These calculated values have been blurred a little, so none is exact

With approximate HSE06 hybrid DFT, we obtain for the Ti_{Hf}–Ga_{Hf} center in hafnium zirconium oxide (HfZrO4) (Pc) (alloy with ordered site occupancy) a binding energy (positive if they attract) (Ga_Hf(0) + Ti_Hf(0) → Ga_Hf–Ti_Hf(0)) of -0.18 eV. With approximate HSE06 hybrid DFT, we obtain for the Sn_{In}–Si_{Ga} center in indium gallium zinc oxide (InGaZnO4) (P2/m) (alloy with ordered site occupancy) a binding energy (positive if they attract) (Fermi level at the conduction band's bottom) of -0.2 eV.